Learned estimates of DFT results for real and hypothetical materials (not calculations):

* Gd2Ga3Sn3S12 (P-1): ML-r2SCAN+rVV10 upper limit of the phonon spectrum 391 cm⁻¹